RaAg2Ta2O7 [Immm] by ML-HSE06 => estimated energy band gap 2.8 eV